Machine-learning estimates for real and hypothetical materials.

ML-r2SCAN with HSE06 band edges predicts that the Si (100)–EuSi2 interface, with Ga segregated at the interface (remark: this method failed a lab check) has an electron Schottky barrier of 0.57 eV. ML-r2SCAN with HSE06 band edges predicts that the InAs (110)–InP3 interface (remark: this method failed a lab check) has an electron Schottky barrier of -0.42 eV. ML-r2SCAN with HSE06 band edges gives the InGaAs2 (001)–PdGa interface (remark: this method failed a lab check) an electron Schottky barrier of 0.05 eV. ML-r2SCAN with HSE06 band edges gives the Si (110)–LaGa2 interface, with W segregated at the interface (remark: this method failed a lab check) an electron Schottky barrier of 0.44 eV. ML-r2SCAN with HSE06 band edges predicts that the InAs (110)–Ti3Ga interface (remark: this method failed a lab check) has an electron Schottky barrier of -0.51 eV. ML-r2SCAN with HSE06 band edges gives the β-Ga2O3 (001)–TiSe interface (remark: this method failed a lab check) an electron Schottky barrier of -0.10 eV. ML-r2SCAN with HSE06 band edges predicts that Gd3Si5 on 6H-SiC(0001) (remark: this method failed a lab check; 4f levels left out) has an electron Schottky barrier of 0.77 eV. ML-r2SCAN with HSE06 band edges gives the Si (110)–YPd3 interface (remark: this method failed a lab check) an electron Schottky barrier of 0.58 eV. ML-r2SCAN with HSE06 band edges gives HfCo on Si(111), with segregated In (remark: this method failed a lab check) an electron Schottky barrier of 0.44 eV. ML-r2SCAN with HSE06 band edges predicts that the 4H-SiC (0001)–YGa6 interface (remark: this method failed a lab check) has an electron Schottky barrier of 1.16 eV. ML-r2SCAN with HSE06 band edges predicts that the 4H-SiC (000-1)–PtIn2 interface (remark: this method failed a lab check) has an electron Schottky barrier of 1.37 eV. ML-r2SCAN with HSE06 band edges predicts that the BP (001)–Cr3Ga interface (remark: this method failed a lab check) has an electron Schottky barrier of 1.06 eV. ML-r2SCAN with HSE06 band edges predicts that the AlGaN2 (0001)–TiC interface (remark: this method failed a lab check) has an electron Schottky barrier of 2.09 eV. ML-r2SCAN with HSE06 band edges predicts that Zr2Cu on O-terminated diamond(001) (remark: this method failed a lab check) has an electron Schottky barrier of 3.23 eV. ML-r2SCAN with HSE06 band edges predicts that the 6H-SiC (0001)–AuIn2 interface (remark: this method failed a lab check) has an electron Schottky barrier of 1.12 eV. ML-r2SCAN with HSE06 band edges predicts that the InAlAs2 (110)–TiPdGe interface (remark: this method failed a lab check) has an electron Schottky barrier of 0.44 eV. ML-r2SCAN with HSE06 band edges gives the ZnO (0001)–ScNi2Ga interface (remark: this method failed a lab check) an electron Schottky barrier of -0.81 eV. ML-r2SCAN with HSE06 band edges gives the AlP (001)–VNi3 interface (remark: this method failed a lab check) an electron Schottky barrier of 0.77 eV. ML-r2SCAN with HSE06 band edges predicts that the AlGaN2 (000-1)–Mg2Y interface (remark: this method failed a lab check) has an electron Schottky barrier of 1.64 eV. ML-r2SCAN with HSE06 band edges predicts that the 3C-SiC (100)–Mg2Cu interface (remark: this method failed a lab check) has an electron Schottky barrier of 0.44 eV. ML-r2SCAN with HSE06 band edges predicts that the α-Ga2O3 (11-20)–CuAl interface (remark: this method failed a lab check) has an electron Schottky barrier of 0.11 eV. ML-r2SCAN with HSE06 band edges gives ZrC on Ga2AsP(110) (remark: this method failed a lab check) an electron Schottky barrier of 0.90 eV. ML-r2SCAN with HSE06 band edges gives VPd3 on InAlP2(001) (remark: this method failed a lab check) an electron Schottky barrier of 1.15 eV. ML-r2SCAN with HSE06 band edges predicts that the BP (001)–VAu2 interface (remark: this method failed a lab check) has an electron Schottky barrier of 1.14 eV.